Surrogate-model predictions

Formula  Functional  Work of separation [J/m²]
I4/mmm WSi2(101) on P-3m1 Ta2C(01-11)  estimated r²SCAN+rVV10  3.67